Estimated by a model fitted to DFT

ZnSe(110)/TlI(111) by ML-r²SCAN+rVV10 → work of separation W_sep 0.4 J m⁻²
TaS2(0001)/ThP(100) by ML-r²SCAN+rVV10 → work of separation W_sep 1.5 J m⁻²
R-3m LiPb(11-20) on C2/c YNbO4(010) by ML-r²SCAN+rVV10 (remark: this method failed a lab check: work of separation) → work of separation W_sep 0.8 J m⁻²
GdScO3(110)/AgScO2(0001) by ML-r²SCAN+rVV10 → work of separation W_sep 1.7 J m⁻²
AgMg(110) on C-ended W2C(110) (ζ-Fe2N structure) by ML-r²SCAN+rVV10 (remark: this method has passed no lab check, and failed one on pairs that react) → work of separation W_sep 2.2 J m⁻²
Pm-3m Cu3Au(100) on I4/mcm Ta2B(001) by ML-r²SCAN+rVV10 → work of separation W_sep 4.5 J m⁻²
ScAl3(110)/BaZnO2(10-12) by ML-r²SCAN+rVV10 (remark: this method failed a lab check: work of separation) → work of separation W_sep 2.3 J m⁻²
Ti4O5(100)/Re(10-11) by ML-r²SCAN+rVV10 → work of separation W_sep 4.1 J m⁻²
Ta2Ni(110)/Mg2PN3(100) by ML-r²SCAN+rVV10 (remark: this method failed a lab check: work of separation) → work of separation W_sep 2.2 J m⁻²
FeB(001)/As2Te3(100) by ML-r²SCAN+rVV10 (remark: this method failed a lab check: work of separation) → work of separation W_sep 1 J m⁻²
Au(100)/BaAg5(0001) by ML-r²SCAN+rVV10 → work of separation W_sep 2.4 J m⁻²
P213 PdGa(110) on Fm-3m Ag(111) by ML-r²SCAN+rVV10 → work of separation W_sep 2.1 J m⁻²
Au(111)–WO3(010) interface by ML-r²SCAN+rVV10 (remark: this method failed a lab check: a work of adhesion's change between two substrates) → work of separation W_sep 0.4 J m⁻²
Al(111)–BeAl2O4(101) interface by ML-r²SCAN+rVV10 (remark: this method failed a lab check: a work of adhesion's change between two substrates) → work of separation W_sep 1.1 J m⁻²
Sc(0001)–SnO2(101) interface by ML-r²SCAN+rVV10 (remark: this method failed a lab check: a work of adhesion's change between two substrates) → work of separation W_sep 6.8 J m⁻²
Pm-3m YPd3(111) on Pm-3m SrHg(110) by ML-r²SCAN+rVV10 → work of separation W_sep 2 J m⁻²
ZrPtGe(101)/Nb2AlC(0001) by ML-r²SCAN+rVV10 → work of separation W_sep 4.5 J m⁻²
Zr3O(0001)/MnAl(001) by ML-r²SCAN+rVV10 → work of separation W_sep 3.9 J m⁻²
P-62m Pd2Si(11-21) on P63/mmc Ti3Al(10-10) by ML-r²SCAN+rVV10 → work of separation W_sep 3.9 J m⁻²
Gd2BiO2(001)/SrCN2(11-20) by ML-r²SCAN+rVV10 (remark: this method failed a lab check: work of separation) → work of separation W_sep 1.4 J m⁻²
TaRu(111)/AlTi4N3(0001) by ML-r²SCAN+rVV10 → work of separation W_sep 5 J m⁻²
Pmmn CuTe(001) on I4/mmm Dy2O2Te(101) by ML-r²SCAN+rVV10 (remark: this method failed a lab check: work of separation) → work of separation W_sep 0.4 J m⁻²
C2/m Zn2V2O7(021) on Cmcm InI(001) by ML-r²SCAN+rVV10 → work of separation W_sep 0.4 J m⁻²
Bi(0001)/MgAu(110) by ML-r²SCAN+rVV10 → work of separation W_sep 0.8 J m⁻²
MgO(100)/Li2S(110) by ML-r²SCAN+rVV10 → work of separation W_sep 0.5 J m⁻²
R-3m CaCN2(01-12) on Fm-3m LiCl(100) by ML-r²SCAN+rVV10 → work of separation W_sep 0.6 J m⁻²
P-6m2 NbN(10-10) on R-3m AgInO2(01-12) by ML-r²SCAN+rVV10 (remark: this method failed a lab check: work of separation) → work of separation W_sep 1.2 J m⁻²
Cu2CdSiTe4(001)/Cu2HgSiTe4(001) by ML-r²SCAN+rVV10 → work of separation W_sep 0.6 J m⁻²
ZrGe2(010)/Cs2PbCl6(100) by ML-r²SCAN+rVV10 (remark: this method failed a lab check: work of separation) → work of separation W_sep 0.3 J m⁻²
Pa-3 PtAs2(100) on Fm-3m SnF3(100) by ML-r²SCAN+rVV10 → work of separation W_sep 0.5 J m⁻²
hexagonal La(0001)/Pt3Ge(101) by ML-r²SCAN+rVV10 → work of separation W_sep 3.8 J m⁻²
Cmcm CsCuO(110) on C2/m In2Ge2O7(110) by ML-r²SCAN+rVV10 → work of separation W_sep 0.6 J m⁻²